{"formula": "a-Al-Zr-O-N (cation ratio Al:Zr = 87:13, N/(N+O) = 0.64)", "xc": "ML-r²SCAN+rVV10", "remark": "a learned potential made the glass", "mass density ρm [g/cm3]": 3.52}
{"formula": "a-TaLaHfSiOx (Ta:La:Hf:Si = 29:27:23:21)", "xc": "ML-r²SCAN+rVV10", "remark": "a learned potential made the glass", "mass density ρm [g/cm3]": 6.69}